Every entry in this file is a machine-learned estimate of what the listed functional would return, not a calculated or measured result. Some random noise has been added.

ML-r2SCAN meta-GGA puts the interfacial work of separation (both surfaces relaxed, impurity retained by the one that binds it more strongly) for the In (101)-on-MnP-structured NiSi (011) interface carrying manganese at 7.1 atoms per nm² (remark: not checked against measurements) at 2.3 J/m^2.
The ML-r²SCAN+rVV10 number for the relaxed adhesion energy (work per area to split the interface, minimized over which surface keeps the impurity) of Au (001) in contact with MnP-structured IrSi (011) across an interface containing 10.2 atoms of sulfur per square nanometre (remark: this method has passed no lab check, and failed one on pairs that react) is 1.0 J/m^2.
ML-r²SCAN+rVV10 interfacial work of separation (both surfaces relaxed, impurity retained by the one that binds it more strongly) for Cr (110) bonded to Zr-terminated 211 MAX-structured Zr$_2$SnC (0001) with 8.2 atoms of sulfur per square nanometre in between (remark: this method has passed no lab check, and failed one on pairs that react): 2.74 J/m^2.
As for the Fe (110)/fluorite-structured SrF$_2$ (111) interface after the addition of 2.3 atoms of sulfur per square nanometre (remark: this method failed a lab check: a work of adhesion's change between two substrates), the interfacial work of separation (both surfaces relaxed, impurity retained by the one that binds it more strongly) with ML-r²SCAN+rVV10 comes out at 0.47 J/m^2.
System: the Au (001)/rock salt-structured MgO (001) boundary decorated with oxygen at 10.1 atoms per nm² (remark: not checked against measurements); functional: ML-r2SCAN meta-GGA; relaxed separation work: 0.35 J/m^2.
For Au (111) on rutile-structured RuO$_2$ (110) with an amount of carbon equivalent to 3/4 ML where the two meet (remark: not checked against measurements), ML-r2SCAN meta-GGA gives the relaxed work of separation as 0.13 J/m^2.
The ML-r2SCAN meta-GGA result for the relaxed work of separation (impurity left on the energetically preferred surface) of the V (110)/orthorhombic perovskite-structured LaInO$_3$ (100) stack with 1/4 ML of nitrogen between the layers (remark: not checked against measurements) is 2.8 J/m^2.
Checked the ML-r2SCAN meta-GGA relaxed separation work (lower of the values for leaving the impurity on the film or on the substrate) for the Cu (001)/ζ-Fe2N-structured V$_2$C (111) junction incorporating boron at a coverage of 2/3 ML (remark: not checked against measurements) and got 2.7 J/m^2.
For anti-CdI2-structured Ta$_2$C (01-11) coated with CuAu (101), with 3.8 atoms/nm² of carbon at the boundary (remark: this method has passed no lab check, and failed one on pairs that react), we find the ML-r²SCAN+rVV10 film-substrate work of separation (including relaxation, with the impurity remaining on the surface where it is more stable) to be about 2.97 J/m^2.
Note on Cu (111) bonded to Ti-terminated aluminium diboride-structured TiB$_2$ (0001) with 2.8e14 fluorine atoms per square centimetre in between (remark: this method has passed no lab check, and failed one on pairs that react): work of separation (relaxed, with the impurity staying on whichever surface gives the lower energy) with ML-r²SCAN+rVV10 is 2.8 J/m^2.
The short answer is that the ML-r2SCAN meta-GGA relaxed film-substrate work of separation for the Tl (0001)/C40-structured TaSi$_2$ (10-11) interface after the addition of manganese at a coverage of 1.29 ML (remark: not checked against measurements) is 1.7 J/m^2.
Q: What is the ML-r2SCAN meta-GGA relaxed interfacial work of separation for a layer of Nb (110) on a substrate of ZrO$_2$ (100) (polar orthorhombic hafnia type) with an amount of oxygen equivalent to 0.90 ML sandwiched between them (remark: not checked against measurements)? A: 1.15 J/m^2.
